Machine-learning estimates, not calculations

{"formula": "I4/mmm In(110) on I4/mmm NbPd3(101)", "xc": "ML-r2SCAN+rVV10", "work of separation [J/m²]": 3.11}
{"formula": "Imma Zn2SnO4(010) [spinel (110)] on F-43m BAs(110)", "xc": "ML-r2SCAN+rVV10", "work of separation [J/m²]": 2.69}
{"formula": "P6/mmm BaAg5(10-10) on top of P63/mmc ScAl3C3(0001)", "xc": "ML-r2SCAN+rVV10", "remark": "this method failed a lab check: work of separation", "work of separation [J/m²]": 1.91}
{"formula": "Ibam V6Si5(010) on top of P-3m1 Sc2C(0001)", "xc": "ML-r2SCAN+rVV10", "work of separation [J/m²]": 3.43}
{"formula": "I4/mmm ZrAl3(001) on P42/nmc HfO2(001)", "xc": "ML-r2SCAN+rVV10", "remark": "this method failed a lab check: work of separation", "work of separation [J/m²]": 1.48}
{"formula": "Pm-3m Ba3SnO(100) on Pnma MoO3(100)", "xc": "ML-r2SCAN+rVV10", "remark": "this method failed a lab check: work of separation", "work of separation [J/m²]": 2.38}
{"formula": "I4/mmm TiGa3(001) on top of I4/mcm CuAl2(101)", "xc": "ML-r2SCAN+rVV10", "work of separation [J/m²]": 2.65}
{"formula": "I-42d CuAlS2(110) on R-3m KHoS2(10-11)", "xc": "ML-r2SCAN+rVV10", "work of separation [J/m²]": 0.48}
{"formula": "Fm-3m TiN(100) on top of Pmmn Cu3Ge(001)", "xc": "ML-r2SCAN+rVV10", "work of separation [J/m²]": 1.56}
{"formula": "Pm-3n Mo3Si(100) on Fm-3m TiC(100)", "xc": "ML-r2SCAN+rVV10", "work of separation [J/m²]": 2.78}
{"formula": "Pm-3m LaZn(100) on top of C2/m NbTe2(20-1)", "xc": "ML-r2SCAN+rVV10", "work of separation [J/m²]": 1.88}
{"formula": "Pm-3m BaMoO3(111) on top of I4/mmm In(101)", "xc": "ML-r2SCAN+rVV10", "work of separation [J/m²]": 1.91}
{"formula": "F-43m CdSe(110) on I-42d CuAlTe2(110)", "xc": "ML-r2SCAN+rVV10", "work of separation [J/m²]": 1.02}
{"formula": "I4/mmm TiH2(101) on top of P63/mmc Ta2AlC(0001)", "xc": "ML-r2SCAN+rVV10", "work of separation [J/m²]": 4.48}
{"formula": "Pa-3 PdAs2(100) on top of P4/mmm FeNi(101)", "xc": "ML-r2SCAN+rVV10", "work of separation [J/m²]": 2.61}
{"formula": "Pm-3m NiAl(110) on top of Pa-3 PdSb2(110)", "xc": "ML-r2SCAN+rVV10", "work of separation [J/m²]": 1.91}
{"formula": "Pnnm NiSb2(101) on top of F-43m InSb(100)", "xc": "ML-r2SCAN+rVV10", "remark": "this method failed a lab check: work of separation", "work of separation [J/m²]": 0.98}
{"formula": "Pm-3m Ni3Ge(100) on top of P63/mmc CaIn2P2(0001)", "xc": "ML-r2SCAN+rVV10", "remark": "this method failed a lab check: work of separation", "work of separation [J/m²]": 2.97}
{"formula": "P63/mmc TiSe(10-10) on top of I4/mmm TiAl3(112)", "xc": "ML-r2SCAN+rVV10", "work of separation [J/m²]": 1.51}
{"formula": "P21/c MoO2(010) on top of P4mm BaTiO3(100)", "xc": "ML-r2SCAN+rVV10", "remark": "this method failed a lab check: work of separation", "work of separation [J/m²]": 1.41}
{"formula": "Im-3m Ta(100) on top of P4/mmm TiAlN2(001) [rock salt (100)]", "xc": "ML-r2SCAN+rVV10", "work of separation [J/m²]": 3.23}
{"formula": "Fm-3m Pt(100) on top of Fm-3m BaTe(100)", "xc": "ML-r2SCAN+rVV10", "remark": "this method failed a lab check: work of separation", "work of separation [J/m²]": 1.82}
{"formula": "Fm-3m Th(100) on top of P-3m1 SrMg2N2(10-11)", "xc": "ML-r2SCAN+rVV10", "remark": "this method failed a lab check: work of separation", "work of separation [J/m²]": 1.4}
{"formula": "Fd-3m CoCr2O4(100) on top of Fm-3m GeTe(100)", "xc": "ML-r2SCAN+rVV10", "work of separation [J/m²]": 1.3}